| formula | method | interface energy [J/m2] |
|---|---|---|
| hafnium disilicide/c-BN(001) stack | ML-r2SCAN meta-GGA | 2.5 |